Surrogate-model predictions

At the ML-predicted r²SCAN+rVV10 level, the Pt$_2$Te$_3$ (0001)/α-W (110) interface shows a work of separation (WoS) of 2.02 J m-2.